Properties predicted by machine learning for possibly hypothetical materials (not simulated directly).

formula, symmetry, method, mean electron effective mass [electron masses]
Ca2Si5N8, No. 9, "ML-r2SCAN, without spin-orbit coupling, over all directions", 0.59
SnMnLaRaO6, No. 1, ML-r2SCAN+U, 1.16
GaZnSbTe, No. 156, "ML-HSE06 with spin-orbit coupling where it matters, over all directions", 0.073
La4N2Se3, No. 15, ML-r2SCAN+rVV10, 1.05
Cr4Si8H12CN2, No. 11, ML-r2SCAN+rVV10, 1.38
TaHoCa2O6, No. 14, ML-r2SCAN, 1.00
ordered CaSn0.5Ge0.5Te2, No. 166, ML-r2SCAN, 0.274
Sc2Ba5Ge2S11, No. 12, ML-r2SCAN+rVV10, 0.85